Calculated results with some random noise added

HfZrO4 in Pc, Ta on Hf's site next to a vacancy of O, an ordered alloy by approximate HSE06 => (+3/+1) level measured from the valence band maximum 3.42 eV